Estimated by a model fitted to DFT

[ML-estimated r²SCAN+rVV10] LaSb (100) on a NbGa3 (112) substrate: work of separation per unit area = 1.48 J m-2
[ML-estimated r²SCAN+rVV10] Fm-3m Pt(100) on Pm-3m LaPb3(110): work of separation per unit area = 3.42 J m-2
[ML-estimated r²SCAN+rVV10] ZrH2 (101) on a CoGe (110) substrate: work of separation per unit area = 2.84 J m-2
[ML-estimated r²SCAN+rVV10] Pa-3 RuSe2(100) on Fm-3m Xe(110): work of separation per unit area = 0.23 J m-2
[ML-estimated r²SCAN+rVV10] V3Sn (111) on a Ge4As2Te7 (0001) substrate (remark: this method failed a lab check: work of separation): work of separation per unit area = 2.53 J m-2
[ML-estimated r²SCAN+rVV10] Im-3m W(100) on C2/m HgCdO2(100) (remark: this method failed a lab check: work of separation): work of separation per unit area = 3.48 J m-2
[ML-estimated r²SCAN+rVV10] Im-3m Li(110) on P-3m1 Co2AlSi2(0001): work of separation per unit area = 2.56 J m-2
[ML-estimated r²SCAN+rVV10] P4/mmm MnGa(001) on Cmcm LaRh(111): work of separation per unit area = 2.7 J m-2
[ML-estimated r²SCAN+rVV10] YGe3 (010) on a Cu3TaSe4 (100) substrate (remark: this method failed a lab check: work of separation): work of separation per unit area = 1.71 J m-2
[ML-estimated r²SCAN+rVV10] NbPd3 (112) on a NbSb2 (10-1) substrate: work of separation per unit area = 2.17 J m-2
[ML-estimated r²SCAN+rVV10] Pt (111) on an Ir4Si5 (100) substrate: work of separation per unit area = 3.53 J m-2
[ML-estimated r²SCAN+rVV10] SiO2 (100) [P41212] on a Li2CN2 (101) substrate: work of separation per unit area = 1.37 J m-2
[ML-estimated r²SCAN+rVV10] P6/mmm BaAg5(0001) on Fm-3m CsF(100) (remark: this method failed a lab check: work of separation): work of separation per unit area = 0.48 J m-2
[ML-estimated r²SCAN+rVV10] Pm-3m NbIr3(111) on P-3m1 MgCl2(0001) (remark: this method failed a lab check: work of separation): work of separation per unit area = 0.35 J m-2
[ML-estimated r²SCAN+rVV10] Al (110) on an AlF3 (01-12) substrate (remark: this method failed a lab check: work of separation): work of separation per unit area = 0.42 J m-2
[ML-estimated r²SCAN+rVV10] Hf2S (10-10) on a Co2AlSi2 (11-20) substrate: work of separation per unit area = 2.61 J m-2
[ML-estimated r²SCAN+rVV10] TaS2 (0001) on a TiO2 (110) [P42/mnm] substrate (remark: this method failed a lab check: work of separation): work of separation per unit area = 0.29 J m-2
[ML-estimated r²SCAN+rVV10] Pt2Si (101) on a Pt2Ge (10-10) substrate: work of separation per unit area = 2.95 J m-2
[ML-estimated r²SCAN+rVV10] AlInAs2 (112) [zincblende (110)] on an AgGaS2 (101) substrate: work of separation per unit area = 0.93 J m-2
[ML-estimated r²SCAN+rVV10] YbPd (110) on a Ti6O (10-10) substrate: work of separation per unit area = 2.8 J m-2
[ML-estimated r²SCAN+rVV10] YSi (010) on a Tb2O2Te (101) substrate (remark: this method failed a lab check: work of separation): work of separation per unit area = 1.52 J m-2
[ML-estimated r²SCAN+rVV10] Mg(0001) on N-ended MoN(11−20) (δ-MoN structure) (remark: this method has passed no lab check, and failed one on pairs that react): interface separation energy = 1.84 J m-2
[ML-estimated r²SCAN+rVV10] LaPb3 (110) on a Nb3Al2C (100) substrate: work of separation per unit area = 2.03 J m-2
[ML-estimated r²SCAN+rVV10] TiAl3 (001) on a Cu6Sn5 (001) substrate: work of separation per unit area = 2.68 J m-2